Estimated by a model fitted to DFT

monoclinic hafnium oxide in P2₁/c, barium–carbon defect pair (Ba_{Hf}–C_{Hf}) by ML-predicted HSE06 hybrid DFT (remark: shallow levels aren't counted) => (+/0) donor level above the valence band 0.59 eV